Machine-learning estimates, not calculations

## film of monoclinic Ga₄GeO₈ (001) on tetragonal AgInSe₂ (110)
ML-predicted r2SCAN+rVV10 results
work of interfacial separation: 0.75 J/m2